Q: What does ML-r2SCAN+rVV10 give for Cs2ZnZrS4 (space group Fddd)?
A: The formation energy from the elements is -1.54 eV atom⁻¹.